| Crystal | Space group | Theory | Electronic dielectric constant |
|---|---|---|---|
| monoclinic Na4Cr3PbW3O12 | No. 9 | ML-r2SCAN+U and HSE06 | 5.73 |